Estimated by a model fitted to DFT

Within ML-predicted HSE06 hybrid DFT, C_{O}–In_{Zr} in monoclinic zirconia [P2₁/c] (remark: shallow levels aren't counted) is found to have a (+1/0) defect level above the top of the valence band of 3.21 eV. Ba_{Hf}–C_{O} in ordered Hf₀.₅Zr₀.₅O₂ [Pc] (an ordered alloy) was studied in surrogate HSE06 hybrid DFT (remark: shallow levels aren't counted), where its (0/−2) defect level above the top of the valence band equals 3.47 eV. Within ML-estimated HSE06 hybrid DFT, Sb_{Ge}–Liᵢ in zinc-blende Si₀.₅Ge₀.₅ (an ordered alloy) (remark: shallow levels aren't counted) is found to have a (+2/0) defect level above the top of the valence band of 0.9 eV. Within ML-HSE06 hybrid DFT, a defect pair of C at a substitutional site and a vanadium interstitial defect in silicon (remark: shallow levels aren't counted) is found to have a (+2/+1) defect level above the top of the valence band of 0.32 eV.